Properties predicted by machine learning for known or invented materials.

ML-r2SCAN predicts that Hf<sub>2</sub>Ni<sub>3</sub>Sb<sub>3</sub> [Pnma] has a modulus of rigidity (G) of 51 GPa. ML-r2SCAN with hybrid band edges predicts that Si with a Ti<sub>0.7</sub>Ta<sub>0.3</sub>O<sub>1.56</sub>N<sub>0.39</sub> overlayer (remark: a learned potential made the glass; this method failed a lab check) has a ΔE<sub>c</sub> (Ti<sub>0.7</sub>Ta<sub>0.3</sub>O<sub>1.56</sub>N<sub>0.39</sub> relative to Si) of -0.03 eV. ML-r2SCAN predicts that AlGe<sub>2</sub>N<sub>3</sub> [Pnma] has an effective mass of electrons of 0.46 mₑ. ML-r2SCAN+rVV10 predicts that a-Si<sub>0.55</sub>B<sub>0.24</sub>Ca<sub>0.21</sub>O<sub>1.67</sub> (remark: a learned potential made the glass) has a Young's modulus of 57 GPa. ML-r2SCAN predicts that the (010) facet of Ca<sub>2</sub>Br<sub>3</sub>F<sub>13</sub> [P-1] has a VBM depth below vacuum of 8.28 eV. an ML model of a dielectric-dependent hybrid + spin-orbit coupling predicts that the SrSnO<sub>3</sub>/NaNbO<sub>3</sub> interface, (001) orientation, at the in-plane lattice constant of KTa<sub>0.75</sub>Sb<sub>0.25</sub>O<sub>3</sub> (remark: this method failed a lab check) has a ΔE<sub>c</sub> (NaNbO<sub>3</sub> relative to SrSnO<sub>3</sub>) of -0.63 eV. an ML model of the study of a defect (r2SCAN, against HSE06's band edges) predicts that Cl on O's site in MgO [Fm-3m] (remark: further charges may be stable) has a ΔE<sub>f</sub> of the defect at midgap under optimal growth conditions for its formation of 1.89 eV. ML-r2SCAN+rVV10 predicts that Mo(110) in contact with Pb-terminated PbTiO<sub>3</sub>(100) (remark: this method failed a lab check) has an interfacial work of separation of 1.28 J/m^2. ML-r2SCAN+rVV10 gives monoclinic Te<sub>2</sub>O<sub>5</sub>(001)/orthorhombic Pb<sub>2</sub>OClF(111) (remark: this method failed a lab check) an interfacial work of separation of 0.59 J/m^2. ML-r2SCAN gives Cd<sub>2</sub>Cr<sub>5</sub>SbO<sub>12</sub> [P-3m1] an incompressibility of 164 GPa. ML-r2SCAN+rVV10 gives a-Ge<sub>0.43</sub>Te<sub>0.32</sub>Se<sub>0.25</sub> (remark: a learned potential made the glass) a mass density (ρ) of 5.09 g/cm³. ML-r2SCAN+rVV10 with HSE06 band edges predicts that Fm-3m Ba2MgWO6(100) on Fm-3m GeTe(100) has a ΔE<sub>v</sub> (Ba<sub>2</sub>MgWO<sub>6</sub> relative to GeTe) of -3.26 eV. ML-r2SCAN+U gives Na<sub>2</sub>LaFeO<sub>4</sub> [R-3m] (remark: without LO-TO splitting) an ω<sub>max</sub>(Γ) of 590 1/cm. ML-r2SCAN+rVV10 predicts that Bi<sub>2</sub>IBrCl<sub>2</sub> [P2<sub>1</sub>/m] has an effective mass of a hole (m*<sub>h</sub>) of 1.74 mₑ. ML-r2SCAN+rVV10 with HSE06 band edges predicts that P42/nmc ZrO2(101) on Fd-3m MgIn2S4(100) has a ΔE<sub>v</sub> (ZrO<sub>2</sub> relative to MgIn<sub>2</sub>S<sub>4</sub>) of -1.42 eV. an ML model of a learned potential gives a-Ga<sub>0.06</sub>Si<sub>0.18</sub>Te<sub>0.68</sub>Se<sub>0.08</sub> a mass density (ρ) of 4.73 g/cm³. ML-r2SCAN+rVV10 gives the (001) facet of CaBi<sub>3</sub>O(PO<sub>4</sub>)<sub>3</sub> [P2<sub>1</sub>/m] a surface energy σ of 0.63 J/m^2. ML-r2SCAN+rVV10 with HSE06 band edges predicts that a Ca<sub>2</sub>N contact to single-layer ZrSe<sub>2</sub> (remark: this method failed a lab check) has a Schottky barrier Φ<sub>n</sub> of 0.14 eV. ML-RPBE gives the (10-12) facet of HfCa<sub>2</sub>N<sub>3</sub> [P-3m1] a RPBE adsorption energy of H of -1.59 eV. ML-RPBE predicts that a (110)-oriented NdCo9Ga4 surface [#140] has a RPBE adsorption energy of O of -1.00 eV. ML-r2SCAN predicts that Y<sub>6</sub>Al<sub>2</sub>OS [Fm-3m] has a plasma frequency ω<sub>p</sub> of 3.11 eV. ML-r2SCAN+rVV10 predicts that ReBr3 [R-3m] has an effective mass of electrons of 16.9 mₑ. ML-r2SCAN gives the (010) facet of SiAs<sub>3</sub> [Imma] (from the bulk band edges) a VBM depth below vacuum of 5.01 eV. ML-r2SCAN+rVV10 predicts that amorphous Si21Se47S21Te11 (remark: a learned potential made the glass) has a mass density (ρ) of 3.44 g/cm³. ML-r2SCAN+rVV10 gives monolayer Sb2Te3 on TiTe2 an unrelaxed work of adhesion of 0.26 J/m^2. ML-r2SCAN gives Mo<sub>3</sub>CrC<sub>3</sub> [Pmc2<sub>1</sub>] an intrinsic resistivity at 300 K of 54 μΩ·cm. ML-r2SCAN with HSE06 band edges gives a Sb-for-Sn substitution in BeSnAs<sub>2</sub> [I-42d] (remark: further charges may be stable) a (0/-) defect level above the top of the valence band of 1.25 eV. ML-r2SCAN predicts that Fe<sub>0.54</sub>Co<sub>0.14</sub>B<sub>0.25</sub>C<sub>0.07</sub> metallic glass (remark: a learned potential made the glass) has a formation energy of 0.06 eV/atom. ML-r2SCAN gives Rh as a dilute alloying solute in Mo a heat of solution ΔH<sub>sol</sub> from the pure element of 0.60 eV. ML-r2SCAN+rVV10 predicts that Bi/La site exchange in LaBi<sub>3</sub>S<sub>6</sub> [P2<sub>1</sub>/m] (charge: 0) has a swap energy ΔE<sub>swap</sub> for two nearby atoms of 0.18 eV. ML-r2SCAN+rVV10 gives a-C-B-H (13 at.% B and 9 at.% H, balance C, mass density 2.943 g cm⁻³) (remark: a learned potential made the glass) a Young's modulus of 609 GPa. ML-r2SCAN, quasi-harmonic to first order predicts that KGe<sub>3</sub>SbAs<sub>2</sub> [Pnma] has an average linear CTE at room temperature (r2SCAN) of 15.5 10⁻⁶/K.